Approximate values: calculated results with some random noise added.

This section concerns C on O's site next to N on O's site in bixbyite In2O3 (Ia-3) (remark: C_O–N_O(+5) may not be converged), whose metastable transition level ε(5+/4+) measured down from the CBM in approximate DFT-HSE06 is 1.01 eV.
The approximate DFT-HSE06 value of the pair binding energy (EF at the CBM, positive = bound) for the H interstitial complexed with substitutional C on the Al site (Hᵢ–C_Al) in sapphire (Al₂O₃) (remark: C_Al–H_i(-4) can rearrange into a lower defect; some electrons of C_Al–H_i(-4) may be the host's own; C_Al–H_i(-4) may not be converged; the host may rearrange around C_Al(-3)) is 1.84 eV.
Going by approximate DFT-r2SCAN, the vacancy formation energy for diffusion of the Si_W-V_W complex in bcc W (Im3̄m, no. 229) should be about 3.97 eV.
Note on the BiTeBr/phosphorene vdW heterojunction (remark: unreliable, as it has next to no gap): band offset CBM(BiTeBr) − CBM(phosphorene) with approximate r2SCAN+rVV10 with HSE06 band edges is -2.0 eV.
Approximate DFT-HSE06 predicts the metastable transition level ε(+/0) measured down from the CBM for substitutional N on the O site complexed with substitutional B on the Mg site (NO–BMg) in periclase (MgO) to be about 5.46 eV.
The pair binding energy (In_Ga (q = 0) + Gaᵢ (q = +3) → (In_Ga-Gaᵢ) (q = +3), positive = bound) for In on Ga's site next to interstitial Ga in wurtzite GaN (P63mc), according to approximate DFT-r2SCAN, is about 0.03 eV.
